According to ML-DFT-r2SCAN, As₄Co₂Ni₃PdPt₃ in P1, No. 1 has an electrical resistivity at 300 K of 35.1 uOhm cm.
At the ML-PBEsol + spin-orbit coupling level, ordered Zr₀.₂₅Ti₀.₇₅Si₂Ni₂ in P4/mmm, No. 123 shows an electrical resistivity at 300 K of 37.8 uOhm cm.